# Predictions of a model fitted to DFT for known or invented materials (not first-principles results)

orthorhombic SrHfO3(010) on rhombohedral Al2O3(0001)
functional: ML-r2SCAN+rVV10 with HSE06 band edges
valence offset (film less substrate): 0.74 eV

P21/m ZrSe3(001) on F-43m GaP(110)
functional: ML-r2SCAN+rVV10 with HSE06 band edges
valence offset (film less substrate): -0.27 eV

cubic CdF2(111) on B1 MgO(100)
functional: ML-r2SCAN+rVV10 with HSE06 band edges
valence offset (film less substrate): -2.65 eV

monoclinic In6S7(100) on tetragonal Ga2Te5(100)
functional: ML-r2SCAN+rVV10 with HSE06 band edges
valence offset (film less substrate): 0.75 eV

cubic K2SiF6(111) on TiO2(100) [P4_2/mnm]
functional: ML-r2SCAN+rVV10 with HSE06 band edges
valence offset (film less substrate): -1.48 eV

sulvanite-type Cu3TaTe4(110) on trigonal Ag2BaS2(0001)
functional: ML-r2SCAN+rVV10 with HSE06 band edges
valence offset (film less substrate): 0.72 eV

orthorhombic Te2SO7(110) on orthorhombic Sn2S3(001)
functional: ML-r2SCAN+rVV10 with HSE06 band edges
valence offset (film less substrate): -2.49 eV

Fm-3m PbSe(100) on Pm-3m CsBr(110), fit 2
functional: ML-r2SCAN+rVV10 with HSE06 band edges
valence offset (film less substrate): 2.40 eV

hexagonal WSe2(0001) on cubic ZrO2(111)
functional: ML-r2SCAN+rVV10 with HSE06 band edges
valence offset (film less substrate): 2.75 eV

hexagonal CdSe(10-10) on cubic CdSe(110)
functional: ML-r2SCAN+rVV10 with HSE06 band edges
valence offset (film less substrate): 0.00 eV

P63/mmc MoSe2(0001) on P21/c HfO2(10-1), fit 2
functional: ML-r2SCAN+rVV10 with HSE06 band edges
valence offset (film less substrate): 1.86 eV

Pnma YScO3(110) on I41/amd ThSiO4(110)
functional: ML-r2SCAN+rVV10 with HSE06 band edges
valence offset (film less substrate): 0.86 eV

α-NdB3O6(10-1) on cubic ZnGa2O4(111)
functional: ML-r2SCAN+rVV10 with HSE06 band edges
remark: 4f levels left out
valence offset (film less substrate): -0.72 eV

zircon GdVO4(100) on rhombohedral SrNiF6(10-10)
functional: ML-r2SCAN+rVV10 with HSE06 band edges
remark: 4f levels left out
valence offset (film less substrate): 2.27 eV

cubic AgSbF6(100) on rock-salt NiO(100)
functional: ML-r2SCAN+rVV10 with HSE06 band edges
valence offset (film less substrate): -1.68 eV

rhombohedral InF3(10-14) on cubic RbBr(110)
functional: ML-r2SCAN+rVV10 with HSE06 band edges
valence offset (film less substrate): -3.27 eV

orthorhombic PtO2(010) on cubic Si(100), coincidence cell 4
functional: ML-r2SCAN+rVV10 with HSE06 band edges
valence offset (film less substrate): -0.95 eV

tetragonal ThOS(001) on h-YInO3(10-10)
functional: ML-r2SCAN+rVV10 with HSE06 band edges
valence offset (film less substrate): 1.20 eV

orthorhombic SnS(100) on monoclinic YNbO4(010)
functional: ML-r2SCAN+rVV10 with HSE06 band edges
valence offset (film less substrate): 3.58 eV

spinel MgSc2S4(100) on hexagonal WSe2(0001)
functional: ML-r2SCAN+rVV10 with HSE06 band edges
valence offset (film less substrate): -1.97 eV

P41212 TeO2(101) on P63mc BeO(11-20)
functional: ML-r2SCAN+rVV10 with HSE06 band edges
valence offset (film less substrate): 0.78 eV

orthorhombic K2PtS2(011) on tetragonal CuGaSe2(110)
functional: ML-r2SCAN+rVV10 with HSE06 band edges
valence offset (film less substrate): 0.38 eV

cubic CdS(100) on NaCl-type TbN(100)
functional: ML-r2SCAN+rVV10 with HSE06 band edges
remark: 4f levels left out
valence offset (film less substrate): -1.14 eV

F-43m SiC(110) on Cmc21 Sr2Nb2O7(010)
functional: ML-r2SCAN+rVV10 with HSE06 band edges
valence offset (film less substrate): 2.74 eV

hexagonal InN(10-10) on trigonal SiO2(10-10)
functional: ML-r2SCAN+rVV10 with HSE06 band edges
valence offset (film less substrate): 2.51 eV

cuprite Cu2O(111) on orthorhombic MoO3(100)
functional: ML-r2SCAN+rVV10 with HSE06 band edges
valence offset (film less substrate): 2.18 eV

cubic ZnTe(110) on trigonal CaCd2As2(10-11)
functional: ML-r2SCAN+rVV10 with HSE06 band edges
valence offset (film less substrate): -0.58 eV

hexagonal GaN(0001)B on tetragonal BaTiO3(110)
functional: ML-r2SCAN+rVV10 with HSE06 band edges
valence offset (film less substrate): 1.43 eV

P-3m1 Ge2As2Te5(0001) on I41/amd CaCrO4(110)
functional: ML-r2SCAN+rVV10 with HSE06 band edges
valence offset (film less substrate): 3.28 eV

P3221 SiO2(10-10) on P63/mmc Li3P(0001)
functional: ML-r2SCAN+rVV10 with HSE06 band edges
valence offset (film less substrate): -4.27 eV

tetragonal CuBSe2(110) on cubic SrZrO3(100)
functional: ML-r2SCAN+rVV10 with HSE06 band edges
valence offset (film less substrate): 1.23 eV

cubic NaBr(100) on cubic CdTe(110)
functional: ML-r2SCAN+rVV10 with HSE06 band edges
valence offset (film less substrate): -1.89 eV